Compound  Symmetry  Method  Electronic permittivity
VMnCaSbO₈  P1̄  ML-DFT-HSE06  4.4
Al₅La₃O₁₂ garnet  -  ML-PBE0  3.4